Rough figures, taken from calculations and perturbed at random.

In the case of titanium hopping between interstitial positions in ordered zinc-blende In$_{0.5}$Ga$_{0.5}$As (P$\bar{4}$m2, no. 115, q = +2, unpaired electrons: 2), the migration barrier in the (0 0 1) plane from approximate DFT-r2SCAN is 1.12 eV.
Applied to gold hopping between interstitial positions in β-Ga$_2$O$_3$ (C2/m, no. 12, q = +1), approximate DFT-r2SCAN gives the migration energy barrier along the [0 1 0] direction as 0.10 eV.
Note on hydrogen hopping between interstitial positions in Mo: 3D migration barrier with approximate DFT-r2SCAN is about 0.45 eV.
Approximate DFT-r2SCAN puts the migration energy barrier along the [0 0 1] direction for vanadium hopping between interstitial positions in corundum Al$_2$O$_3$ (R$\bar{3}$c, no. 167, q = +2, unpaired electrons: 3) at about 3.27 eV.
The table lists the approximate DFT-r2SCAN 3D migration barrier for vacancy-assisted diffusion of substitutional tin on gallium sites in GaSb (q = -2) as about 1.92 eV.
Next is germanium hopping between interstitial positions in tetragonal SrTiO$_3$ (I4/mcm, no. 140, q = +4), where approximate DFT-r2SCAN puts the 3D migration barrier at 0.60 eV.
[approximate DFT-HSE06] The migration energy barrier along the [0 0 1] direction for beryllium hopping between interstitial positions in β-Si$_3$N$_4$ (P6$_3$/m, no. 176, q = +2) is 0.65 eV.
Evaluating the migration energy barrier along the [0 0 1] direction for Y migration by the vacancy mechanism in HfO2 (P21/c, monoclinic, on Hf's site, paired with a vacancy of Hf, charge -5) (remark: The guest and the vacancy have formal charges of one sign, so they may repel, and be kept together only by the definition) with approximate DFT-HSE06 gives 2.9 eV.
Using approximate DFT-HSE06, we find that the migration barrier in the (0 0 1) plane for palladium hopping between interstitial positions in hexagonal La$_2$O$_3$ (P$\bar{3}$m1, no. 164, q = 0) is about 0.02 eV.
The approximate DFT-r2SCAN value of the 3D migration barrier for tantalum hopping between interstitial positions in bixbyite Sc$_2$O$_3$ (Ia$\bar{3}$, no. 206, q = +2, unpaired electrons: 3) (remark: If the spin changes on the way, to 1 unpaired electrons, the barrier in r2SCAN could be as low as 2.02 eV; If the spin changes on the way, to 1 unpaired electrons, the barrier in HSE06 could be as low as 2.12 eV) is about 2.06 eV.
For the 3D migration barrier for tungsten hopping between interstitial positions in AlAs (q = 0) (remark: At the highest saddle the closed shell isn't the lowest electronic state; If the spin changes on the way, to 2 unpaired electrons, the barrier in r2SCAN could be as low as 2.65 eV), the approximate DFT-r2SCAN value is about 3.09 eV.
The approximate DFT-HSE06 migration energy barrier along the [0 0 1] direction for Ti migration by the vacancy mechanism in SnO2 (P42/mnm, rutile, on Sn's site, paired with a vacancy of Sn, charge -4) is about 3.77 eV.
The migration energy barrier along the [1 0 0] direction that approximate DFT-HSE06 assigns to Li migration by the interstitial mechanism in HfZrO4 (Pc, ordered ferroelectric, charge +1) is 1.3 eV.
Note on He migration by the interstitial mechanism in Al2O3 (R-3c, corundum, charge 0): 3D migration barrier with approximate DFT-HSE06 is 2.2 eV.
